Surrogate-model predictions

formula & symmetry & case & method & remark & result \\
\hline
IGZO & P2/m, monoclinic & complex of a substitutional Nb impurity at the Zn site and a substitutional Ge impurity at the Ga site, an ordered alloy & surrogate HSE06 & - & Eb for neutral pair from neutral constituents (positive if bound) -0.27 eV \\
ordered Hf₀.₅Zr₀.₅O₂ & Pc, monoclinic & complex of Mn in an interstitial position and a substitutional La impurity at the Hf site, an ordered alloy & ML-estimated HSE06 & - & Eb for (La_Hf–Mnᵢ)′′′′ formed from La_Hf′ + Mnᵢ′′′ (positive if bound) 0.1 eV \\
4H-silicon carbide & - & complex of a substitutional S impurity at the Si site and a substitutional Ru impurity at the C site & ML-HSE06 & - & Eb for EF at the VBM (positive if bound) -2.38 eV \\
tetragonal SrTiO3 & I4/mcm & Ge on Sr's site next to W on Sr's site & estimated HSE06 & - & Eb for (Ge_Sr–W_Sr)•• formed from Ge_Sr× + W_Sr•• (positive if bound) 0.45 eV \\
hexagonal lanthanum oxide & P3̄m1, trigonal & complex of F in an interstitial position and a substitutional B impurity at the La site & ML-predicted HSE06 & shallow levels aren't counted & (0/−1) CTL below the CBM 4.16 eV \\
tantalum carbide & Fm3̄m, cubic & diffusion of Ta-site F via Ta vacancies, rock-salt & ML-r2SCAN & - & migration barrier 4.76 eV \\
silicon nitride & P6₃/m, hexagonal & Pdᵢ migration, β-phase, 1+ charge state & ML-r2SCAN & - & migration barrier 0.22 eV \\
zinc-blende Si₀.₅Ge₀.₅ & - & complex of a substitutional In impurity at the Si site and a substitutional Ca impurity at the Ge site, an ordered alloy & ML-predicted HSE06 & shallow levels aren't counted & (0/−1) CTL above the VBM 0.34 eV \\
disilicon dinitride oxide & Cmc2₁, orthorhombic & Tiᵢ migration, orthorhombic, neutral charge state & ML-estimated r2SCAN & - & migration barrier 0.8 eV \\
beta-gallium oxide & - & complex of a substitutional Re impurity at the Ga site and a substitutional La impurity at the Ga site & estimated HSE06 & shallow levels aren't counted & (+3/+2) CTL below the CBM 2.72 eV \\
2H-molybdenum disulfide & P6₃/mmc, hexagonal & complex of Na in an interstitial position and a substitutional K impurity at the Mo site & estimated HSE06 & shallow levels aren't counted & (0/−1) CTL above the VBM 0.47 eV \\
zinc-blende ZnSe & - & complex of Cu in an interstitial position and Be in an interstitial position & surrogate HSE06 & - & Eb for (Beᵢ–Cuᵢ)••• formed from Beᵢ•• + Cuᵢ• (positive if bound) -0.58 eV \\
hafnium oxide & P2₁/c, monoclinic & diffusion of O-site P via O vacancies, monoclinic, 1+ charge state & ML-r2SCAN & - & migration barrier 2.59 eV \\
calcium fluoride & Fm3̄m, cubic & Geᵢ migration, fluorite-type, 2+ charge state & estimated r2SCAN & - & migration barrier 1.63 eV \\
α-Al2O3 & R-3c & Hf on Al's site next to interstitial Mn & estimated HSE06 & shallow levels aren't counted & (+1/0) CTL above the VBM 6.18 eV \\
α-quartz silica & P3₂21, trigonal & complex of a substitutional Ge impurity at the Si site and a substitutional Be impurity at the Si site & surrogate HSE06 & - & Eb for EF at the VBM (positive if bound) 0.29 eV \\